Within ML-r2SCAN+rVV10 with HSE06 band edges, a silicon substitutional on tin (SiSn) in Cu2MgSnTe4 (space group I-42m) (remark: further charges may be stable) is found to have an E_c − ε(1+/0) of 1.12 eV. Within ML-r2SCAN with HSE06 band edges, a europium substitutional on zinc (EuZn) in Zn2Si2As3P (space group C2) (remark: further charges may be stable) is found to have an E_c − ε(1+/0) of 1.35 eV. Within ML-HSE, a nitrogen substitutional on oxygen (NO) in K6Si2O7 (space group P2_1/c) (remark: further charges may be stable) is found to have an E_c − ε(1+/0) of 4.68 eV. Nitrogen on the carbon site (NC) in C12H14N4O2 (space group P2_1/c) was studied in ML-r2SCAN with HSE06 band edges (remark: further charges may be stable), where its E_c − ε(1+/0) equals 2.78 eV. A germanium substitutional on phosphorus (GeP) in In4AsP3 (space group P-43m) was studied in ML-r2SCAN+rVV10 with HSE06 band edges (remark: further charges may be stable), where its E_c − ε(1+/0) equals 1.13 eV. Within ML-HSE, an oxygen substitutional on phosphorus (OP) in MgLiP (space group Pnma) (remark: further charges may be stable) is found to have an E_c − ε(1+/0) of 0.21 eV. Within ML-HSE, Nb on Ag's site in Cs2AgNbS4 (space group Fddd) (remark: further charges may be stable) is found to have an E_c − ε(1+/0) of 1.91 eV. Ho on Sc's site in Lu3ScO6 (space group R-3) was studied in ML-HSE (remark: further charges may be stable; 4f levels left out), where its E_c − ε(1+/0) equals 5.50 eV. An interstitial copper atom (Cu_{i}) in RbGaCr2O8 (space group C2/m) was studied in ML-HSE (remark: further charges may be stable), where its E_c − ε(1+/0) equals 0.99 eV. Within ML-r2SCAN with HSE06 band edges, Co on Sb's site in LaSbO4 (space group P21/c) (remark: further charges may be stable) is found to have an E_c − ε(1+/0) of 4.10 eV. Within ML-HSE, Ca on Y's site in Y3Au3Bi4 (space group I-43d) (remark: further charges may be stable) is found to have an E_c − ε(1+/0) of 0.72 eV. Silver-site dysprosium in CsAg5S3 (space group P4_2/mnm, No. 136) was studied in ML-r2SCAN+rVV10 with HSE06 band edges (remark: further charges may be stable; 4f levels left out), where its E_c − ε(1+/0) equals 0.04 eV. A titanium substitutional on aluminum (TiAl) in orthorhombic silver aluminium oxide was studied in ML-HSE (remark: further charges may be stable), where its E_c − ε(1+/0) equals 0.05 eV. Within ML-r2SCAN+rVV10 with HSE06 band edges, a tin substitutional on antimony (SnSb) in indium monoantimonide (InSb) (space group F-43m) (remark: further charges may be stable) is found to have an E_c − ε(1+/0) of 0.42 eV. Within ML-r2SCAN with HSE06 band edges, a nitrogen substitutional on oxygen (NO) in Bi3SbO7 (space group P-1) (remark: further charges may be stable) is found to have an E_c − ε(1+/0) of 2.98 eV. Arsenic on the gallium site (AsGa) in Ga2AsP (space group R3m) was studied in ML-r2SCAN with HSE06 band edges (remark: further charges may be stable), where its E_c − ε(1+/0) equals 0.84 eV. Within ML-r2SCAN with HSE06 band edges, sulfur on the phosphorus site (SP) in In5P3S3 (space group Pmm2) (remark: further charges may be stable) is found to have an E_c − ε(1+/0) of 0.03 eV. P on Bi's site in Ga3BiP4 (space group I-42m) was studied in ML-HSE (remark: further charges may be stable), where its E_c − ε(1+/0) equals 0.90 eV. Within ML-HSE, oxygen on the bismuth site (OBi) in Ra4Bi2O (space group I4mm) (remark: further charges may be stable) is found to have an E_c − ε(1+/0) of 0.09 eV. Within ML-r2SCAN with HSE06 band edges, Sn on Cd's site in Cu2CdSnS4 (space group Pmn21) (remark: further charges may be stable) is found to have an E_c − ε(1+/0) of 0.52 eV. Within ML-HSE, tungsten on the scandium site (WSc) in orthorhombic scandium tungstate (remark: further charges may be stable) is found to have an E_c − ε(1+/0) of 1.89 eV. A nickel substitutional on gallium (NiGa) in gallium sesquioxide (Ga2O3) (space group C2/m) was studied in ML-r2SCAN with HSE06 band edges (remark: further charges may be stable), where its E_c − ε(1+/0) equals 2.87 eV. Within ML-DD-RSH-CAM, an antimony substitutional on selenium (SbSe) in tungsten sulfide selenide (WSeS) (space group P-3m1) (remark: further charges may be stable) is found to have an E_c − ε(1+/0) of 1.50 eV. Within ML-HSE, a dysprosium substitutional on magnesium (Dy_{Mg}) in Mg2Mn3VS8 (space group C2/m) (remark: further charges may be stable; 4f levels left out) is found to have an E_c − ε(1+/0) of 0.10 eV. Within ML-DD-RSH-CAM, a tantalum substitutional on hafnium (TaHf) in Hf3TiO8 (space group I-42m) (remark: further charges may be stable) is found to have an E_c − ε(1+/0) of 1.44 eV. Within ML-r2SCAN with HSE06 band edges, an aluminum substitutional on zinc (AlZn) in AgZn2InS4 (space group I-42m) (remark: further charges may be stable) is found to have an E_c − ε(1+/0) of 0.00 eV. A vacant nitrogen site (VN) in C12H14N4 (space group P-1) was studied in ML-DD-RSH-CAM (remark: further charges may be stable), where its E_c − ε(1+/0) equals 3.93 eV. Within ML-r2SCAN+rVV10 with HSE06 band edges, an iron substitutional on molybdenum (FeMo) in molybdenum(IV) selenide (MoSe2) (space group P6_3/mmc) (remark: further charges may be stable) is found to have an E_c − ε(1+/0) of 1.13 eV. Within ML-DD-RSH-CAM, an interstitial hydrogen atom (H_{i}) in Al27As26N (space group P1) (remark: further charges may be stable) is found to have an E_c − ε(1+/0) of 0.81 eV. Within ML-r2SCAN with HSE06 band edges, a fluorine substitutional on tellurium (FTe) in zincospiroffite (Zn2Te3O8) (remark: further charges may be stable) is found to have an E_c − ε(1+/0) of 3.24 eV. Within ML-r2SCAN with HSE06 band edges, S on F's site in LiSbF6 (space group R-3) (remark: further charges may be stable) is found to have an E_c − ε(1+/0) of 4.13 eV. Within ML-HSE, a chromium substitutional on strontium (CrSr) in Sr4Cu2O7 (space group P2_1/c) (remark: further charges may be stable) is found to have an E_c − ε(1+/0) of 0.74 eV.